Machine-learning estimates, not calculations

ML-predicted r2SCAN+rVV10 gives an orthorhombic Ir2Si(100)/D022 NbGa3(001) junction a work of separation of 4.58 J/m^2. ML-predicted r2SCAN+rVV10 gives an α-Pt2Si(112)/β-K2SO4(100) junction (remark: this method failed a lab check: work of separation) a work of separation of 0.34 J/m^2. ML-predicted r2SCAN+rVV10 gives a cubic LaPt2(110)/hexagonal WS2(0001) junction (remark: this method failed a lab check: work of separation) a work of separation of 1.03 J/m^2. ML-predicted r2SCAN+rVV10 predicts that a cubic Si(100)/cubic PbTe(110) junction has a work of separation of 1.1 J/m^2. ML-predicted r2SCAN+rVV10 predicts that a tetragonal Ta2Ni(110)/bcc Na(110) junction has a work of separation of 1.53 J/m^2. ML-predicted r2SCAN+rVV10 predicts that a ferroelectric orthorhombic HfO2(100)/rhombohedral CdCN2(01-12) junction has a work of separation of 1.04 J/m^2. ML-predicted r2SCAN+rVV10 predicts that a tetragonal Ti2N(110)/cubic BAs(111)B junction (remark: this method failed a lab check: work of separation) has a work of separation of 3.85 J/m^2. ML-predicted r2SCAN+rVV10 gives P63/mmc ZrNi3(10-10) on Fm-3m Na2Te(110) (remark: this method failed a lab check: work of separation) a work of separation of 1.23 J/m^2. ML-predicted r2SCAN+rVV10 predicts that a cubic AuZn(100)/tetragonal BaHfN2(001) junction (remark: this method failed a lab check: work of separation) has a work of separation of 1.16 J/m^2. ML-predicted r2SCAN+rVV10 predicts that R-3m Ti8C5(0001) on P-3m1 Ti2O(0001) has a work of separation of 5.78 J/m^2. ML-predicted r2SCAN+rVV10 predicts that a cubic Ca3SnO(110)/orthorhombic Ag2BaSnS4(001) junction has a work of separation of 1.1 J/m^2. ML-predicted r2SCAN+rVV10 predicts that a trigonal PtS2(0001)/cubic SiC2N4(111) junction has a work of separation of 0.4 J/m^2.